Within ML-r2SCAN+rVV10 with HSE06 band edges, cubic Ba3SnO(100) on monoclinic MgWO4(010) (remark: this method failed a lab check) is found to have an electron barrier of 0.41 eV.

the PbSn0.25Ti0.75O3/AgNbO3 heterojunction on a (001) K0.5Ag0.5TaO3 substrate was studied in an ML model of a dielectric-dependent hybrid with spin–orbit coupling (remark: this method failed a lab check), where its hole barrier from the first layer into the second equals 0.11 eV.

Within ML-r2SCAN with HSE06 band edges, a N atom occupying a Ga lattice site in Sr2GaTaO6 (I4/m, tetragonal) (remark: further charges may be stable) is found to have a transition level above valence band (+1/0) of 2.10 eV.

A neutral N vacancy in Na2CaOsN4 (R3m, rhombohedral) (μ_N at the N-rich limit) was studied in ML-r²SCAN, where its defect formation energy equals 1.01 eV.

Within ML-HSE06, Gd on Cs's site in CsGdZnSe3 (Cmcm) (remark: further charges may be stable) is found to have a transition level above valence band (0/-1) of 2.74 eV.

the K3LiS2O8(01-11) surface (P-3m1, trigonal) was studied in ML-r2SCAN+rVV10, where its ionization potential equals 5.44 eV.

A neutral Pb vacancy in Y6Pb5Cl (C2/m, monoclinic) (μ_Pb at the Pb-rich limit) was studied in ML-r²SCAN, where its defect formation energy equals 2.01 eV.

CrGeBiO5 (Cmc21) was studied in ML-r2SCAN+U and HSE06, where its electronic permittivity equals 4.75.